Predictions of a model fitted to DFT for real and hypothetical materials (not calculations).

Calculations on Ca on Bi's site in SrBi2O4 (C2/m) with an ML model of the study of a defect (r2SCAN+rVV10, against HSE06's band edges) (remark: further charges may be stable) yield a defect formation enthalpy at mid-gap EF under the growth conditions most favourable to the defect of 1.08 eV. With ML-r2SCAN, we obtain for a trigonal Sr3Bi4Ge2(01-13) slab (P-3m1, #164) a surface energy per unit area of 0.41 J m-2. Calculations on amorphous Si97Al3 oxynitride with 37% N with an ML model of a learned potential yield a volumetric mass density of 2.60 g/cm3. With ML-r2SCAN, we obtain for hexagonal Ti6Mn6Cr3Cu3Ge6Se11 (P6_3mc, #186) a shear modulus of 44.5 GPa.